## TiN(001)/La2SiO5(100) (X1 oxyorthosilicate type) interface
ML-r2SCAN+rVV10 with HSE06 band edges results
electron barrier: 1.78 eV

## Pb2In3PaTe6 in C2/m, (40-1) surface
ML-r2SCAN+rVV10 results
surface energy: 0.33 J/m²